These calculated values have been blurred a little, so none is exact

orthorhombic hafnium dioxide (space group No. 29), magnesium–tantalum complex (Mg_Hf–Ta_Hf)
functional: approximate HSE06 hybrid DFT
remark: the host may rearrange around Mg_Hf–Ta_Hf(+1); the host may rearrange around Mg_Hf(0)
binding energy (positive if bound) for Mg_Hf[0] + Ta_Hf[+1] -> (Mg_Hf–Ta_Hf)[+1]: 0.6 eV